Predictions of a model fitted to DFT for real and hypothetical materials.

Q: What does ML-r²SCAN give for YAlFeSiMo3 (space group Cmc21, No. 36)?
A: The vibrational contribution to the free energy at 600 K is -112 meV/atom.

Task: estimate the ML-r²SCAN result for AuPd18CoZn4 (space group R3m, No. 160).
Answer: vibrational contribution to the free energy at 600 K -182 meV/atom

Task: estimate the ML-r2SCAN+rVV10 result for PtS2 (platinum disulphide) (space group R3m, No. 160).
Answer: vibrational contribution to the free energy at 600 K -96 meV/atom

Task: estimate the ML-r2SCAN+U result for Ni3Al2O6 (space group Pnnm, No. 58).
Answer: vibrational contribution to the free energy at 600 K -12 meV/atom

Task: estimate the ML-r²SCAN result for KGaPH (space group P3m1).
Answer: vibrational contribution to the free energy at 600 K -74 meV/atom

Q: What does ML-r²SCAN give for ReRa2LiO6 (space group Fm-3m, No. 225)?
A: The vibrational contribution to the free energy at 600 K is -87 meV/atom.

Q: What does ML-r2SCAN+rVV10 give for Y2GeO4 (space group Fd-3m, No. 227)?
A: The vibrational contribution to the free energy at 600 K is -75 meV/atom.

Q: What does ML-r²SCAN give for AlIrY (space group Pnma, No. 62)?
A: The vibrational contribution to the free energy at 600 K is -160 meV/atom.

Q: What does ML-r²SCAN give for Ga2OF4 (space group R-3m, No. 166)?
A: The vibrational contribution to the free energy at 600 K is -57 meV/atom.

Q: What does ML-r²SCAN give for SnMn20Ge3B8 (space group P-42c, No. 112)?
A: The vibrational contribution to the free energy at 600 K is -74 meV/atom.

Q: What does ML-r²SCAN give for AgKGa2O4 (space group P-6m2)?
A: The vibrational contribution to the free energy at 600 K is -66 meV/atom.

Q: What does ML-r²SCAN give for Rh2SrO4 (space group Fd-3m, No. 227)?
A: The vibrational contribution to the free energy at 600 K is -45 meV/atom.

Task: estimate the ML-r2SCAN+rVV10 result for C6H8MgCl2N2 (space group P21/m).
Answer: vibrational contribution to the free energy at 600 K 125 meV/atom

Task: estimate the ML-r²SCAN result for Ag3Pd (space group Cmmm, No. 65).
Answer: vibrational contribution to the free energy at 600 K -208 meV/atom

Task: estimate the ML-r²SCAN result for Al2PdTa (space group P4/mmm, No. 123).
Answer: vibrational contribution to the free energy at 600 K -122 meV/atom

Task: estimate the ML-r²SCAN result for SnNaAsS4 (space group I4/mcm, No. 140).
Answer: vibrational contribution to the free energy at 600 K -161 meV/atom